Surrogate-model predictions

alpha-germanium, N–Zn defect pair (N$_{Ge}$–Zn$_{Ge}$) by ML-estimated HSE06 → binding energy (positive if they attract) (Fermi level at the valence band's top) 1.41 eV
3C-silicon carbide, Au–S defect pair (Au$_{Si}$–S$_{C}$) by ML-HSE06 → binding energy (positive if they attract) (Fermi level at the conduction band's bottom) 3.02 eV
α-quartz SiO2 (P3221), Hf on Si's site next to S on O's site by ML-predicted HSE06 → binding energy (positive if they attract) (Hf_Si(0) + S_O(+2) + h⁺ → Hf_Si–S_O(+3)) 2.34 eV
monoclinic zirconia, Mg–Nb defect pair (Mg$_{Zr}$–Nb$_{Zr}$) by ML-HSE06 → binding energy (positive if they attract) (Mg_Zr(-2) + Nb_Zr(+1) → Mg_Zr–Nb_Zr(-1)) 0.55 eV